Machine-learning estimates.

Ba3La3V7AuO22 (P-1), (100) surface, from the bulk band edges | ML-HSE06 | ionization potential 4.74 eV
YTeN3 (C2/c), (1 1 -1) surface plane, from the bulk band edges | ML-r2SCAN | ionization potential 5.52 eV
CsNpSbO6 (Imma), (1 2 1) surface plane, from the bulk band edges | ML-r2SCAN | ionization potential 5.92 eV
Ba2YSbO6 (P21/c), (0 1 0) surface plane, from the bulk band edges | ML-HSE06 | ionization potential 7.08 eV
Rb2PdRh2S4 (Fmmm), (011) surface, from the bulk band edges | ML-HSE06 | ionization potential 4.47 eV
Ba3Ga2O6 (I4/mmm), (001) surface, from the bulk band edges | ML-r2SCAN | ionization potential 3.74 eV
Cs4MnAs2Se8 (P-1), (0 0 1) surface plane, from the bulk band edges | ML-r2SCAN+rVV10 | ionization potential 4.00 eV
ScAlTiO5 (Pbca), (010) surface, from the bulk band edges | ML-HSE06 | ionization potential 8.78 eV
Sr3Gd7ScO15 (P21/c), (010) surface, from the bulk band edges | ML-r2SCAN | ionization potential 4.30 eV
zinc tungsten oxide (Zn2WO5) (C2221), (0 3 1) surface plane, from the bulk band edges | ML-r2SCAN | ionization potential 7.33 eV
C6H16Ag2Cl4O2 (P21/c), (001) surface, from the bulk band edges | ML-r2SCAN+rVV10 | ionization potential 6.44 eV
InHfNbO6 (P-31c), (0001) surface, from the bulk band edges | ML-r2SCAN | ionization potential 7.63 eV
PdFe2Po2(AsO4)6 (R-3), (0001) surface plane, from the bulk band edges | ML-HSE06 | ionization potential 8.74 eV
SrNb3Cl3F6 (C2/m), (1 0 -1) surface plane, from the bulk band edges | ML-HSE06 | ionization potential 5.13 eV
InAl2BiSb2 (I-4m2), (001) surface, from the bulk band edges | ML-r2SCAN+rVV10 | ionization potential 4.55 eV
N2O3 (P21/c), (110) surface, from the bulk band edges | ML-r2SCAN+rVV10 | ionization potential 7.68 eV
strontium tungsten nitride (SrWN3) (P1), (1 -1 0) surface plane, from the bulk band edges | ML-HSE06 | ionization potential 4.75 eV
BiAsO4 (I41/amd), (1 0 0) surface plane, from the bulk band edges | ML-HSE06 | ionization potential 8.53 eV
iron tantalum oxide (Fe3TaO7) (Cmcm), (0 0 1) surface plane, from the bulk band edges | ML-r2SCAN | ionization potential 6.35 eV
mercury vanadium oxide (HgVO3) (R-3), (01-12) surface plane, from the bulk band edges | ML-HSE06 | ionization potential 6.94 eV
zinc indium bismuth oxide (Zn3InBiO6) (R3m), (11-20) surface plane, from the bulk band edges | ML-HSE06 | ionization potential 5.78 eV
double perovskite Sr2CrSbO6 (I4/m), (1 1 0) surface plane, from the bulk band edges | ML-r2SCAN | ionization potential 3.89 eV
neodymium vanadium oxide (NdVO4) (I41/a), (0 0 1) surface plane, from the bulk band edges | ML-r2SCAN (remark: 4f levels left out) | ionization potential 7.41 eV
BaCd2O2 (I41/amd), (001) surface, from the bulk band edges | ML-r2SCAN | ionization potential 3.79 eV
Y2TiO3(O2)2 (Pnma), (0 1 0) surface plane, from the bulk band edges | ML-HSE06 | ionization potential 6.69 eV
Lu2GeO5 (C2/c), (0 0 1) surface plane, from the bulk band edges | ML-r2SCAN | ionization potential 5.89 eV
NaAsF6 (R-3), (14-50) surface plane, from the bulk band edges | ML-r2SCAN | ionization potential 10.56 eV
InN (F-43m), (100) surface, from the bulk band edges | ML-r2SCAN+rVV10 | ionization potential 5.05 eV
TmYO2Cl2 (P3m1), (10-10) surface plane, from the bulk band edges | ML-HSE06 (remark: 4f levels left out) | ionization potential 8.10 eV
K2B12F12 (C2/c), (0 1 0) surface plane, from the bulk band edges | ML-HSE06 | ionization potential 7.16 eV
YVO4 (C2/c), (110) surface, from the bulk band edges | ML-r2SCAN | ionization potential 6.00 eV
C3AsN3F8 (C2/c), (0 0 1) surface plane, from the bulk band edges | ML-r2SCAN+rVV10 | ionization potential 8.83 eV